These calculated values have been blurred a little, so none is exact

Crystal; Case; Functional; Thermodynamic 0/-1 level above the valence band [eV]
4H-SiC; complex of aluminum at a silicon site and substitutional beryllium on the silicon sublattice; approximate HSE06; 0.58